A fitted model's guesses for possibly hypothetical materials:

Q: What does ML-r2SCAN give for AgCu3Ga4Te8 in P1?
A: The r2SCAN high-frequency relative permittivity is 11.3.

Task: estimate the ML-r2SCAN+rVV10 result for amorphous Si71Al16B13 oxynitride with 12% N (remark: a learned potential made the glass).
Answer: energy of formation from the elements -2.66 eV per atom

Task: estimate the ML-r2SCAN result for Cr2In3Si in Fd-3m.
Answer: direction-averaged coefficient of linear thermal expansion (CLTE) at 300 K 17.9 ppm/K

Q: What does ML-r2SCAN give for Ta2TiNb7Cu14Ge16 in I-4m2?
A: The intrinsic resistivity at 300 K is 58 micro-ohm cm.

Q: What does ML-HSE06 on a learned potential's paths give for Pb migration by the vacancy mechanism in PbAs2O6 in C2/c (charge: 2, path: the easiest)?
A: The migration energy barrier is 1.64 eV.

Task: estimate the ML-r2SCAN result for BaLa2Zn2 in Cmmm.
Answer: shear elastic modulus 13.3 GPa

Q: What does ML-r2SCAN+rVV10 give for Tl(0001) on SiC(110) (zinc blende structure) (remark: this method failed a lab check)?
A: The W_sep is 1.34 J/m2.

Q: What does ML-r2SCAN and r2SCAN+rVV10 give for NaBiSiS4 in P4/nnc?
A: The static εr is 28.3.

Task: estimate the ML-r2SCAN+rVV10 result for Ga and In on each other's sites in Sr12In3Ga3Sb6As8 in P-4m2 (charge: 0).
Answer: close anti-site pair energy 0.01 eV

Q: What does ML-r2SCAN give for Zn in Au at 900 K?
A: The free energy of solute segregation to grain boundaries is -0.19 eV.

Q: What does ML-r2SCAN+rVV10 give for WMoTeS3 in P3m1?
A: The shear elastic modulus is 38.5 GPa.

Task: estimate the ML-r2SCAN result for TbScAgGa3 in P3m1.
Answer: plasma energy 2.31 eV

Q: What does ML-PBEsol give for Nb4AlP3 in P63/mmc?
A: The formation energy from the elements is -0.82 eV per atom.

Task: estimate the ML-r2SCAN result for NbSi3 on amorphous SiO2 (remark: a learned potential made the glass; this method failed a lab check).
Answer: effective gate work function φm,eff 4.31 eV

Q: What does ML-r2SCAN+rVV10 give for AgMg2InSe4 in I-42m?
A: The hole effective mass is 1.32 mₑ.

Q: What does ML-r2SCAN+rVV10 with HSE06 band edges give for trigonal Hf2N2S(0001) deposited on trigonal MgBr2(0001)?
A: The valence band offset of Hf2N2S with respect to MgBr2 is 2.19 eV.

Task: estimate the ML-r2SCAN result for V2MnAl3 in Cmcm.
Answer: bulk modulus B 109 GPa

Q: What does ML-r2SCAN with HSE06's shift give for melt-quenched amorphous Mg-Bi-P-O (cation ratio Mg:Bi:P = 60:33:7) (remark: a learned potential made the glass; this method failed a lab check)?
A: The predicted Tauc gap is 3.57 eV.

Q: What does ML-HSE06 give for melt-quenched amorphous arsenic-tellurium (43 at.% As and 57 at.% Te) (remark: a learned potential made the glass)?
A: The predicted bandgap energy with band tails omitted is 1.31 eV.

Task: estimate the ML-r2SCAN+rVV10 result for In(CH3)2Cl3 in Pmm2.
Answer: electron effective mass 0.72 mₑ

Q: What does ML-r2SCAN+rVV10 with HSE06 band edges give for the rock-salt NdSb(100)/tetragonal TlInSe2(100) interface (remark: this method failed a lab check; 4f levels left out)?
A: The Ec − EF at the interface is -0.06 eV.

Q: What does ML-r2SCAN give for Co2Ni5In in I4/mmm?
A: The plasma energy is 4.94 eV.

Task: estimate the ML-r2SCAN+rVV10 result for Sn6Nb5Se16 in C2.
Answer: formation energy from the elements -0.72 eV per atom

Task: estimate the ML-r2SCAN result for the (10-10) surface of YInTeO6 in P312 (from the bulk band edges).
Answer: ionization energy 7.21 eV

Q: What does ML-r2SCAN+U give for LaFe2PaO8 in I-4m2?
A: The hole effective mass is 1.90 mₑ.

Task: estimate the ML-r2SCAN result for the (112) surface of YZnAl in Pnma.
Answer: workfunction 3.75 eV

Task: estimate the ML-r2SCAN result for the Fe–a-HfO2 interface (remark: a learned potential made the glass; this method failed a lab check).
Answer: effective gate work function φm,eff 4.17 eV

Task: estimate the ML-HSE06 result for YMgTl3F8 in P-1.
Answer: predicted band gap 4.94 eV

Q: What does ML-HSE06 give for La2Co2O2TeSe in P4mm?
A: The high-frequency dielectric constant is 7.90.

Q: What does ML-r2SCAN+rVV10 give for C22H24CdCl2P8O2S2 in P-1?
A: The electron effective mass is 5.8 mₑ.

Task: estimate the ML-r2SCAN+rVV10 result for RbNaSnTe5 in I4/mcm (temperature: 300).
Answer: direction-averaged phonon thermal conductivity of the isotopically pure crystal at 300 K from the Boltzmann transport equation with r2SCAN 0.59 W/(m·K)

Q: What does ML-r2SCAN+U and HSE06 give for Ba2Gd4Os3O15 in Fddd?
A: The static εr is 23.6.